Read every value below as a machine-learned estimate of what the stated method would give, not as a calculation or measurement. Some random noise has been added.

We consider a H atom occupying an O lattice site neighboring a native O interstitial in antiferrodistortive SrTiO3, for which the ML-estimated HSE06 binding energy (positive if they attract) (between neutral defects) is 3.5 eV.
Applied to the Hf–Al complex (Hf_{Zr}–Al_{i}) in zircon (ZrSiO4), ML-estimated HSE06 gives the binding energy Eb (energy released on pairing) for neutral defects as 0.8 eV.
Result for niobium incorporated on the calcium sublattice adjacent to rhenium incorporated on the calcium sublattice in fluorite calcium difluoride, ML-estimated HSE06 level, pairing energy for neutral defects (isolated defects minus complex): -0.19 eV.
Next is interstitial Cu next to interstitial Zr in rutile SnO2 (P42/mnm), where ML-estimated HSE06 puts the binding energy (positive if they attract) (between neutral defects) at 0.04 eV.
Based on ML-estimated HSE06, the binding energy E$_b$ (neutral pair from neutral constituents, positive means attraction) for the chlorine-gold pair (ClS–AuZn) in zinc-blende ZnS (F$\bar{4}$3m, cubic) is estimated at 3.6 eV.
The entry for the 1NN complex of carbon on the Se sublattice with the arsenic-on-Se substitution in 1L-MoSe2 records the ML-estimated HSE06 pair binding energy (energy of the isolated neutral defects minus that of the neutral pair) as 0.90 eV.
ML-estimated HSE06 predicts the binding energy (positive if they attract) (between neutral defects) for a silver substitutional on titanium paired with a niobium substitutional on titanium in anatase (TiO₂) to be 3.5 eV.
When a C–Mn defect pair (C_O–Mn_i) in C-type scandium oxide is treated with ML-estimated HSE06, the binding energy (positive if they attract) (between neutral defects) is about 4.8 eV.
The binding energy for neutral pair from neutral constituents (energy released on pairing) for a calcium vacancy defect complexed with a substitutional germanium impurity at the calcium site in cubic CaF2 (Fm-3m, No. 225), according to ML-estimated HSE06, is 7.18 eV.
Result for vanadium at the aluminum position paired with interstitial tungsten in alpha-aluminum oxide, ML-estimated HSE06 level, binding energy (neutral pair from neutral constituents, isolated defects minus complex): 3.6 eV.
Based on ML-estimated HSE06, the association energy (energy cost of separating the pair) for neutral pair from neutral constituents for Zn at an interstitial site paired with Sc at an interstitial site in 2H-tungsten diselenide is estimated at about 0.8 eV.
The table lists the ML-estimated HSE06 pair binding energy (positive if bound) for neutral pair from neutral constituents for interstitial Cr next to interstitial Zr in InGaZnO4 (P2/m, an ordered alloy) as -0.11 eV.
Turning to the (Te_O–Pt_i) defect complex in rutile GeO2, the ML-estimated HSE06 pair binding energy (positive if bound) for neutral defects amounts to 1.0 eV.
We report the ML-estimated HSE06 Eb for neutral pair from neutral constituents (positive means attraction) for As on O's site next to interstitial Hf in HfZrO4 (Pc, an ordered alloy) as 3.75 eV.
For a system consisting of the zinc–palladium complex (ZnGa–PdGa) in zinc-blende GaP (F-43m, no. 216), the ML-estimated HSE06 pair binding energy (positive if bound) for neutral pair from neutral constituents is about 0.0 eV.
The ML-estimated HSE06 number for the binding energy Eb (neutral pair from neutral constituents, energy released on pairing) of a Mn–Zn defect pair (Mn(i)–Zn(i)) in B1 magnesium monoxide is 3.52 eV.
This section concerns the (Te_As–Pt_i) defect complex in CuAu-I ordered In0.5Ga0.5As (No. 115, alloy in an ordered configuration), whose Eb (neutral defects, > 0 is attractive) in ML-estimated HSE06 is 0.5 eV.
